Machine-learning estimates, not calculations

| Formula | Method | Remark | Result |
|---|---|---|---|
| KNbO$_3$(100) with a ScSe(100) overlayer | estimated r²SCAN+rVV10 | this method failed a lab check: work of separation | work of separation (WoS) 0.7 J/m^2 |
| P4/nmm WO3(001) on Cm AlGa3N4(010) [wurtzite (11-20)] | estimated r²SCAN+rVV10 | - | work of separation (WoS) 1 J/m^2 |
| NiSb(10$\bar{1}$0) with an Ir$_3$Si(110) overlayer | estimated r²SCAN+rVV10 | - | work of separation (WoS) 3.1 J/m^2 |
| Hf$_3$Ge$_2$(100) with a Ta$_3$Al$_2$C(100) overlayer | estimated r²SCAN+rVV10 | - | work of separation (WoS) 4.9 J/m^2 |
| bcc W(110) with a NbTe$_2$(10$\bar{1}$) overlayer | estimated r²SCAN+rVV10 | - | work of separation (WoS) 2 J/m^2 |
| Pm-3m VIr3(111) on Pnma Cr3C(010) | estimated r²SCAN+rVV10 | - | work of separation (WoS) 6.4 J/m^2 |
| BeSe(110) with an YIr$_2$(111) overlayer | estimated r²SCAN+rVV10 | this method failed a lab check: work of separation | work of separation (WoS) 1.7 J/m^2 |
| V(110) with a NbPd$_3$(101) overlayer | estimated r²SCAN+rVV10 | - | work of separation (WoS) 4.5 J/m^2 |
| orthorhombic BiVO$_4$(010) with a Hf$_5$Si$_3$(10$\bar{1}$0) overlayer | estimated r²SCAN+rVV10 | this method failed a lab check: work of separation | work of separation (WoS) 3.2 J/m^2 |
| TiO$_2$(101) [I4$_1$/amd] with a Pd(111) overlayer | estimated r²SCAN+rVV10 | this method failed a lab check: work of separation | work of separation (WoS) 1 J/m^2 |
| Pd(001) deposited on α-silicon nitride-structured Si$_3$N$_4$(0001) | estimated r²SCAN+rVV10 | this method failed its lab check | interfacial cleavage energy 2.1 J/m^2 |
| GaSe(0001) [P6$_3$/mmc] with a KI(100) overlayer | estimated r²SCAN+rVV10 | - | work of separation (WoS) 0.2 J/m^2 |
| Ce(001) deposited on B-terminated ZrB$_2$(0001) | estimated r²SCAN+rVV10 | this method has passed no lab check, and failed one on pairs that react | interfacial cleavage energy 5.2 J/m^2 |
| cubic C(111) with a Li$_3$P(10$\bar{1}$0) overlayer | estimated r²SCAN+rVV10 | - | work of separation (WoS) 1.8 J/m^2 |
| Ni$_5$Ge$_3$(110) with a Cd(10$\bar{1}$1) overlayer | estimated r²SCAN+rVV10 | - | work of separation (WoS) 2.2 J/m^2 |
| P2/c InTaO4(11-1) on Fm-3m CaO(100) | estimated r²SCAN+rVV10 | - | work of separation (WoS) 1.2 J/m^2 |